In place of calculations or measurements, all entries below give a machine-learned model's estimate of what the named method would yield. Some random noise has been added.

The ML-estimated r2SCAN+rVV10 number for the work of adhesion (energy per area to part the interface into relaxed surfaces, leaving the impurity where the energy is lower) of Ca (111) bonded to Al-terminated V₂AlC (0001) with 6.4e14 O atoms per square centimetre in between (remark: this method has passed no lab check, and failed one on pairs that react) is 1.07 J m-2.
The ML-estimated r²SCAN prediction for the film-substrate work of separation (including relaxation, with the impurity remaining on the surface where it is more stable) of In (101) in contact with TaN-terminated Ta₂N (112̄1) across an interface containing 9.8 O atoms per square nanometre (remark: not checked against measurements) is 0.50 J m-2.
The ML-estimated r2SCAN+rVV10 prediction for the relaxed separation energy per unit area of PdCoO₂ (011̄2) covered first with 1.3e15 atoms/cm² of B and then with Os (0001) (remark: this method has passed no lab check, and failed one on pairs that react) is 3.2 J m-2.
Modelling Cu₃Au (111) on VB (101) with S at a coverage of 0.42 ML between them (remark: not checked against measurements) with ML-estimated r²SCAN, one finds that the film-substrate work of separation (including relaxation, with the impurity remaining on the surface where it is more stable) is about 0.51 J m-2.
The ML-estimated r²SCAN value of the work of separation for Zn (0001) on W₂C (101) with 3.5 atoms of S per square nanometre between them (remark: not checked against measurements) is 1.0 J m-2.
Within the ML-estimated r2SCAN+rVV10 approximation, the impurity-modified work of separation for the interface between Ga (010) and BeO (112̄0) containing 8.9e14 atoms/cm² of B (remark: this method failed a lab check: a work of adhesion's change between two substrates) takes the value 0.4 J m-2.
The interfacial work of separation (both surfaces relaxed, impurity retained by the one that binds it more strongly) obtained with ML-estimated r2SCAN+rVV10 for the Cu (111)/Al-terminated Nb₂AlC (0001) junction incorporating 6.7e14 O atoms per square centimetre (remark: this method has passed no lab check, and failed one on pairs that react) is 2.1 J m-2.
The predicted binding energy of the complex (neutral pair from neutral constituents, positive if bound) for the Co_{C}–Cr_{C} pair in diamond (carbon), using ML-estimated HSE, is 1.5 eV.
Turning to La (111) in contact with TaB (111) across an interface containing Cl at 0.86 monolayer coverage (remark: this method has passed no lab check, and failed one on pairs that react), the ML-estimated r2SCAN+rVV10 work of separation amounts to 2.04 J m-2.
ML-estimated r²SCAN best-site segregation energy for the N interstitial located at the Ge (110)/W₂B (relaxed from COD 1511333) boundary (remark: an idealized interface): -1.9 eV.
The ML-estimated HSE data give the binding energy (positive if they attract) (between neutral defects) for F on O's site next to interstitial Ru in hexagonal La2O3 (P-3m1) as 0.39 eV.
Result for a film of Ru (0001) on baddeleyite-structured HfO₂ (001) with a sheet density of 8.8e14 B atoms per cm² at the interface (remark: not checked against measurements), ML-estimated r²SCAN level, work of adhesion (energy per area to part the interface into relaxed surfaces, leaving the impurity where the energy is lower): 1.8 J m-2.
Evaluating the bulk-to-interface transfer energy (dopant energy at the best interface site minus that in the semiconductor) for the Sc interstitial at the boundary between Si (111) and a film of Rh (remark: an idealized interface) with ML-estimated r²SCAN gives -3.23 eV.
Here the pairing energy (positive if bound) for neutral pair from neutral constituents for a P vacancy neighboring the F interstitial in GaP is given by ML-estimated HSE as 3.73 eV.
Property: segregation energy (energy change on moving the dopant from inside the semiconductor to its most stable interface site); system: the Hf₂Cu/Si (110) interface with interstitial W (remark: an idealized interface); ML-estimated r²SCAN value: about -3.2 eV.
The ML-estimated r²SCAN prediction for the segregation energy (energy change on moving the dopant from inside the semiconductor to its most stable interface site) of YSi (CrB type) on SiGe (110) with substitutional N on the Si site at the interface (remark: an idealized interface) is -2.20 eV.
The ML-estimated HSE result for the interstitial trapping energy (energy before capture minus energy after, neutral charge states throughout) of the Pt interstitial trapped by a vacant site bordered by four N in substitutional positions in diamond-cubic Ge (Fd-3m) is 0.71 eV.
